These calculated values have been blurred a little, so none is exact

- GaAs in F-43m, Mg interstitial [+2], zinc-blende: approximate HSE06 migration barrier (in all three dimensions) 1.06 eV
- Al2O3 in R-3c, diffusing S interstitials carrying total charge -2, corundum: approximate r2SCAN diffusion barrier (in all three dimensions) 2.39 eV
- WS2, interstitially diffusing Mn with charge +2, bulk 2H, unpaired electrons: 5: approximate r2SCAN migration barrier (within the (0 0 1) plane) 0.83 eV
- GeO2 in P42/mnm, Ca migration by the interstitial mechanism, rutile, charge +2: approximate HSE06 rate-limiting migration barrier (along [0 0 1]) 0.67 eV
- InP in F-43m, +1 state of substitutional N on the P sublattice diffusing with a P vacancy, zinc-blende: approximate r2SCAN migration barrier (in all three dimensions) 2.68 eV
- BAs in F-43m, Cl(i) in the +1 charge state, zinc-blende: approximate HSE06 diffusion barrier (in all three dimensions) 1.76 eV
- HfZrO4, As in interstitial configuration [+5], ordered ferroelectric: approximate HSE06 long-range migration barrier (along [1 0 0]) 2.7 eV
- zinc-blende GaSb, +2 state of interstitial Mn, unpaired electrons: 5: approximate r2SCAN migration energy (in all three dimensions) 0.53 eV
- rhombohedral LaAlO3, Cl_O–V_O pair [+3]: approximate r2SCAN (remark: The guest and the vacancy have formal charges of one sign, so they may repel, and be kept together only by the definition) migration barrier (in all three dimensions) 1.33 eV
- Y2O3, Sn interstitial with charge 0, bixbyite: approximate r2SCAN (remark: The lowest form's or the saddle's largest moves, in the smaller cell and then in HSE06, add up to over 0.8 Å, so HSE06's value is less sure) migration barrier (in all three dimensions) 1.38 eV
- TiO2 in I41/amd, interstitial Mn diffusion, anatase, charge +3, unpaired electrons: 4: approximate r2SCAN kinetic barrier to long-range diffusion (in all three dimensions) 1.06 eV
- SiO2, Ga interstitial, q = +3, α-quartz: approximate HSE06 activation energy for migration (along [0 0 1]) 0.13 eV
- GaP in F-43m, N migration by the vacancy mechanism, zinc-blende, on P's site, paired with a vacancy of P, charge +1: approximate r2SCAN (remark: At the lowest form or the saddle a carrier is only weakly bound, and spreads over much of the supercell) migration energy (in all three dimensions) 3.01 eV
- BN, Co(i) in the +1 charge state, zinc-blende, unpaired electrons: 2: approximate r2SCAN energy barrier for diffusion (excluding formation) (in all three dimensions) 1.31 eV
- In2O3, Si_i in charge state +4, bixbyite: approximate HSE06 migration barrier (in all three dimensions) 2.37 eV
- BeO, Si(i) in charge state +4, wurtzite: approximate r2SCAN (remark: In r2SCAN another form that isn't compact lies up to 0.5 eV below the one that the barrier counts from) migration enthalpy (within the (0 0 1) plane) 2.82 eV
- AlN, Ar(i) in the 0 charge state, wurtzite: approximate r2SCAN (remark: r2SCAN's barrier changed by +0.46 eV from the smaller supercell to the larger, so it may not be converged in the cell's size) migration barrier (within the (0 0 1) plane) 1.37 eV
- Si3N4 in P63/m, mobile interstitial Li [+1], β-phase: approximate r2SCAN migration barrier (along [0 0 1]) 0.09 eV
- zircon, ZrSiO4, Ru interstitial [+2]: approximate HSE06 (remark: At the highest saddle the closed shell isn't the lowest electronic state; If the spin changes on the way, to 2 unpaired electrons, the barrier in r2SCAN could be as low as 1.82 eV; If the spin changes on the way, to 2 unpaired electrons, the barrier in HSE06 could be as low as 1.93 eV) long-range migration barrier (along [0 0 1]) 1.23 eV
- hexagonal La2O3, +1 state of interstitially diffusing Na: approximate r2SCAN energy barrier for diffusion (excluding formation) (within the (0 0 1) plane) 1.73 eV
- Sc2O3 in Ia-3, migration of interstitial Zn, bixbyite, charge +2: approximate r2SCAN rate-limiting migration barrier (in all three dimensions) 0.64 eV
- SiC, interstitial Ge atom with charge 0, 3C: approximate r2SCAN migration barrier (in all three dimensions) 1.95 eV
- GaN, La_i^+3, wurtzite: approximate r2SCAN (remark: In r2SCAN a form with the displaced host atom further from the guest, or the host further rearranged, lies up to 0.8 eV below the lowest compact form) migration enthalpy (within the (0 0 1) plane) 0.82 eV
- Ir in Fm-3m, vacancy-assisted Pt on Ir sites (with V_Ir), fcc: approximate r2SCAN kinetic barrier to long-range diffusion (in all three dimensions) 2.96 eV